Formula; Symmetry; Functional; ΔE_ads(OH) at the HSE06-D4 level [eV]
Ba2Zr7O16 (01-12); R-3; an ML model of the study of adsorption in HSE06+D4 (starting from r2SCAN's structures); 1.1